# Learned estimates of DFT results for known or invented materials (not calculations)

With ML-r2SCAN+rVV10, we obtain for the (012) surface of BaBiSe2F [P-1] (from the bulk band edges) an IP of 5.3 eV.

Calculations on the (0001) face of stannic sulfide [R-3m, #166] (from the bulk band edges) with ML-r²SCAN yield an IP of 7.0 eV.

Calculations on the (311) face of SrSn(PO4)2 [C2/c, #15] (from the bulk band edges) with ML-HSE06 yield an IP of 9.1 eV.

With ML-r2SCAN+rVV10, we obtain for the (001) face of Ag2GeS3 [P2_1/c, #14] (from the bulk band edges) an IP of 5.7 eV.

Calculations on the (110) face of In2SbAs [I-42d, #122] (from the bulk band edges) with ML-r2SCAN+rVV10 yield an IP of 4.9 eV.

Calculations on the (10-1) face of Cr3Co8B12P4O40 [P-1, #2] (from the bulk band edges) with ML-r2SCAN+U yield an IP of 5.5 eV.

With ML-HSE06, we obtain for the (001) surface of Er2TiO5 [Pnma] (from the bulk band edges) (remark: 4f levels left out) an IP of 6.9 eV.

With ML-HSE06, we obtain for the (010) face of dilithium manganese silicate [Pc, #7] (from the bulk band edges) an IP of 6.0 eV.